Q: What does ML-r2SCAN+rVV10 with HSE06 band edges give for tetragonal Ca2ZnN2(110) with an orthorhombic BaSiO3(001) overlayer?
A: The CBO (BaSiO3 − Ca2ZnN2) is 1.7 eV.